Crystal & Theory & Remark & Barrier height Φ$_{Bp}$ [eV] \\
\hline
ZrCr2 on CdZnTe2(001) & ML-r2SCAN with HSE06 band edges & this method failed a lab check & 0.83 \\
interface between NiB and Si(110), with segregated Er & ML-r2SCAN with HSE06 band edges & this method failed a lab check; 4f levels left out & 0.72 \\